Estimates for ideal, clean interfaces

compound & theory & remark & result \\
\hline
Ni (100)/Ta (110) & ML-predicted r²SCAN+rVV10 & - & ideal work of separation (W$_{sep}$) 5.23 J m⁻² \\
MoP (10-11)/CoSi$_{2}$ (110) & ML-predicted r²SCAN+rVV10 & - & ideal work of separation (W$_{sep}$) 3.62 J m⁻² \\
Bi$_{2}$Te$_{2}$Se (0001)/FeGa$_{3}$ (111) & ML-predicted r²SCAN+rVV10 & - & ideal work of separation (W$_{sep}$) 0.69 J m⁻² \\
Fd-3m ScNi2(110) on Fm-3m Cu(100) & ML-predicted r²SCAN+rVV10 & - & ideal work of separation (W$_{sep}$) 3.8 J m⁻² \\
film of Ag (001) on YF$_{3}$ (010) (β-YF3 type) & ML-predicted r²SCAN+rVV10 & this method failed a lab check: a work of adhesion's change between two substrates & separation work 0.4 J m⁻² \\
TaB (001)/Pa (110) & ML-predicted r²SCAN+rVV10 & - & ideal work of separation (W$_{sep}$) 4.2 J m⁻² \\
AlSb (100)/ScPtSb (100) & ML-predicted r²SCAN+rVV10 & - & ideal work of separation (W$_{sep}$) 2.01 J m⁻² \\
Ba$_{3}$SiO$_{5}$ (001)/LiC (011) & ML-predicted r²SCAN+rVV10 & - & ideal work of separation (W$_{sep}$) 0.6 J m⁻² \\